Calculated results with some random noise added

ordered zincblende Si0.5Ge0.5, interstitial Ru diffusion, neutral charge state, unpaired electrons: 2 | approximate HSE06 (remark: The search reached its limit of time before it had tried every likely hop, so a lower path is likelier than usual) | 3D migration energy barrier Em 0.97 eV
ZrO2 (space group P21/c), Cl migration by the interstitial mechanism, monoclinic, charge +1 | approximate r2SCAN (remark: The r2SCAN search in 96 sites also met a path whose top is at only about 1.2 eV) | migration energy in the (1 0 0) plane 1.88 eV